Estimated by a model fitted to DFT

Task: estimate the ML-r2SCAN+rVV10 result for a Cu(110)/TiGe₂(010) junction.
Answer: work of separation 2.39 J/m2

Q: What does ML-r2SCAN+rVV10 give for a LaCuO₃(101̄4)/Pt₃Si(101̄) junction?
A: The work of separation is 2.58 J/m2.

Task: estimate the ML-r2SCAN+rVV10 result for Pm-3n Nb3Ge(100) on Pm-3m TlCl(100) (remark: this method failed a lab check: work of separation).
Answer: work of separation 0.97 J/m2

Q: What does ML-r2SCAN+rVV10 give for a LaMg(110)/TaC(100) junction?
A: The work of separation is 2.12 J/m2.

Task: estimate the ML-r2SCAN+rVV10 result for a VRh₃(110)/Y₃Ge₅(011) junction.
Answer: work of separation 4.16 J/m2

Task: estimate the ML-r2SCAN+rVV10 result for a Ta₂Si(112)/ScAl₃(111) junction.
Answer: work of separation 3.33 J/m2

Q: What does ML-r2SCAN+rVV10 give for I4/mmm In(101) on Pnnm Pd2B(101)?
A: The work of separation is 2.22 J/m2.

Task: estimate the ML-r2SCAN+rVV10 result for C2/c Ta6S(001) on P63/mcm Ti5Si3(10-10).
Answer: work of separation 4.12 J/m2

Q: What does ML-r2SCAN+rVV10 give for Fm-3m Ca(100) on Fm-3m ThSe(100)?
A: The work of separation is 0.75 J/m2.

Task: estimate the ML-r2SCAN+rVV10 result for a Pt₂Si(101)/TiTe₂(0001) junction.
Answer: work of separation 0.98 J/m2

Q: What does ML-r2SCAN+rVV10 give for Fe(110)/orthorhombic perovskite-type SrSnO₃(001) (remark: this method failed a lab check: a work of adhesion's change between two substrates)?
A: The work of separation is 2.5 J/m2.

Q: What does ML-r2SCAN+rVV10 give for an Ag₃Sn(100)/BaAl₂O₄(0001) junction (remark: this method failed a lab check: work of separation)?
A: The work of separation is 0.83 J/m2.

Q: What does ML-r2SCAN+rVV10 give for a ZrMo₂O₈(001)/Ge(110) junction?
A: The work of separation is 0.93 J/m2.

Q: What does ML-r2SCAN+rVV10 give for a Ba₄Sb₂O(001)/SrO(100) junction?
A: The work of separation is 0.56 J/m2.

Q: What does ML-r2SCAN+rVV10 give for Pt(111) on Zr-ended SrZrO3(010) (orthorhombic perovskite structure) (remark: this method failed a lab check: a work of adhesion's change between two substrates)?
A: The work of separation is 1.47 J/m2.

Q: What does ML-r2SCAN+rVV10 give for P63/mmc YSF(0001) on Immm CsO(011)?
A: The work of separation is 0.51 J/m2.